# Learned estimates of DFT results for possibly hypothetical materials

According to ML-HSE06 + spin-orbit coupling, In0.125Ga0.875As0.8125Sb0.1875/Al0.125Ga0.875As on In0.625Al0.375As(001) (remark: this method failed a lab check) has an electron barrier from In0.125Ga0.875As0.8125Sb0.1875 into Al0.125Ga0.875As of 0.15 eV.
According to ML-PBEsol + spin-orbit coupling, RhGa6 (C2/c) has a resistivity ρ at 300 K of 43.6 micro-ohm cm.
At the ML-r2SCAN+rVV10 level, H17C24SClO4 (P-1) shows an E_f of -0.11 eV atom⁻¹.
At the ML model of the study of a defect (r2SCAN, against HSE06's band edges, with one trapped carrier's self-interaction removed) level, substitutional Y on the Ba site (Y_Ba) in Ba3PtZrSe4S2 (Cc) (remark: further charges may be stable) shows a defect formation energy E_f (EF at midgap, most favorable chemical potentials) of 1.20 eV.
At the ML-HSE06 + spin-orbit coupling level, the interface of Al0.4375Ga0.5625N with In0.0625Al0.1875Ga0.75N grown on Al0.625Ga0.375N(0001) (remark: this method failed a lab check) shows an electron barrier from Al0.4375Ga0.5625N into In0.0625Al0.1875Ga0.75N of -0.51 eV.
According to ML-r2SCAN+rVV10, single-layer zirconium disulfide in contact with Ta2Se has a work of adhesion W_adh for rigid separation of 0.43 J m⁻².
At the ML-r2SCAN+rVV10 with HSE06 band edges level, a film of lithium(110) on Ti-terminated calcium titanate (010) (orthorhombic perovskite structure) shows an n-type SBH of -0.04 eV.
According to ML-r2SCAN, largely disordered calcium/amorphous silica (remark: a learned potential made the glass; this method failed a lab check) has an eWF of 2.93 eV.
According to ML-r2SCAN, the (11-26) face of CaGe(SO4)3 (R3c) has a surface formation energy of 0.63 J m⁻².
According to ML-r2SCAN, a neutral Ti vacancy (V_Ti) in Hf2TiN3 (P6_3mc) (titanium-rich environment) has a defect formation enthalpy ΔHf of 2.13 eV.
According to an ML model of the bands' velocities (r2SCAN, with PBEsol's spin-orbit correction), LiAg (P-6m2) has a ħω_p (r²SCAN) of 6.80 eV.
At the ML-r2SCAN level, glassy Ti0.92Ta0.08O2.04 (remark: a learned potential made the glass) shows a formation energy per atom (ΔEf) of -2.62 eV atom⁻¹.
According to ML-r2SCAN+D3, glassy Te0.56Si0.27Ga0.17 (remark: a learned potential made the glass) has a formation energy per atom (ΔEf) of -0.09 eV atom⁻¹.
According to ML-r2SCAN+D3, glassy Se0.43Sb0.42As0.15 (remark: a learned potential made the glass) has a formation energy per atom (ΔEf) of -0.09 eV atom⁻¹.
According to ML-RPBE, the (010) surface of Nb2VNiGe3C2 (C2/m) has a DFT (RPBE) adsorption energy for H* of -0.23 eV.
According to ML-r2SCAN, quasi-harmonic to first order, Zr2ScReN4 (Pm-3m) has a mean linear thermal expansion coefficient at 300 K from r2SCAN of 7.2 10⁻⁶/K.
At the ML-r2SCAN level, the (100) surface of CaMn2B6 (Immm) shows a surface formation energy of 2.40 J m⁻².
At the ML-r2SCAN level, a neutral O vacancy (V_O) in CeNbO4 (C2/m) (oxygen-rich environment) shows a defect formation enthalpy ΔHf of 5.88 eV.
According to ML-r2SCAN+rVV10, R-3m RbSmO2(10-14) on Pm-3m RbCaF3(110) (remark: this method failed a lab check) has a work of separation of 0.62 J m⁻².
According to ML-r2SCAN, glassy Se0.62S0.25Ga0.13 (remark: a learned potential made the glass) has an εs of 8.8.
According to ML-r2SCAN, the (100) face of TeO2 (P2_1/c) (from the bulk band edges) has an IP of 5.92 eV.
According to ML-r2SCAN+rVV10, LiSiB6 (Cmce) has a rigidity modulus of 150 GPa.
According to ML-r2SCAN+U, Co3(BO3)2 (P21212) has a rigidity modulus of 58 GPa.
At the ML-HSE06 level, TaYRu2 (Pnma) shows an E_f of -0.45 eV atom⁻¹.